Predictions of a model fitted to DFT (not first-principles results).

| Crystal | Space group | Theory | Estimated band-gap energy [eV] |
|---|---|---|---|
| MnV₂Fe₈Si₄Pd | P4/m | ML-PBEsol | 0.0 |